According to ML-r2SCAN, Zr3Au2Mg3 (P-4m2) has an incompressibility of 91 GPa.

At the ML-r2SCAN+U and HSE06 level, MgAs4O10 (P-1) shows a static relative permittivity of 9.2.

According to ML-r2SCAN+rVV10 with HSE06 band edges, P63/mcm Ti5Si3(10-10) on P2/c ScTaO4(010) (remark: this method failed a lab check) has an n-type barrier height of 0.94 eV.

According to ML-r2SCAN, neutral V_Sc in Sc3Te (P4/mmm) (under scandium-rich conditions) has a ΔE_f of 0.96 eV.

According to ML-HSE06, MnSnF6 (R-3) has an ion-clamped dielectric constant of 2.14.

According to ML-RPBE, the (11-22) surface of Hf3Nb6C8 (P-31m) has a RPBE-calculated oxygen adsorption energy ΔE_O* of -1.39 eV.

According to ML-r2SCAN, Zr12Sn2RuO28(PO4) (I-42m) has an E_f of -3.19 eV per atom.

At the ML-HSE06 level, interstitial H in AgC6F5 (Cmcm) (remark: further charges may be stable) shows an acceptor level (0/1−) above E_v of 2.53 eV.

According to ML-HSE06, the (001) surface of Ba(SH)Na (Pnma) (from the bulk band edges) has a VBM depth below vacuum of 4.72 eV.

According to ML-r2SCAN, BeLaMgTaO6 (Pc) has an ion-clamped dielectric constant of 4.22.

At the ML-r2SCAN+rVV10 with HSE06 band edges level, the ML Sb2Te3/Bi (01-12) interface (remark: this method failed a lab check) shows an n-type barrier height of -0.15 eV.

According to ML-r2SCAN+rVV10, Ta(110) on BaF2(110) (fluorite structure) (remark: this method failed a lab check) has a W_sep of 0.68 J/m².

At the ML-r2SCAN level, Sn3Ge5Si2O20 (P2) shows a r2SCAN-BTE orientationally averaged lattice thermal conductivity at room temperature in the isotopically pure limit of 15.0 W/m·K.

According to ML-r2SCAN+rVV10, Hg2GeSe4 (I-4) (evaluated at temperature T = 300 K) has a κ_lat without phonon-isotope scattering of 1.06 W/m·K.

At the ML-r2SCAN with HSE06 band edges level, N_P in SrCaZnP2 (Cmc21) (growth conditions giving the lowest defect formation energy) (remark: further charges may be stable) shows a ΔH_f (E_F = E_VBM + E_g/2) of 1.55 eV.

According to ML-r2SCAN+rVV10, the interface between Ni (001) and PtSi (011) (remark: this method failed a lab check) has a W_sep of 3.62 J/m².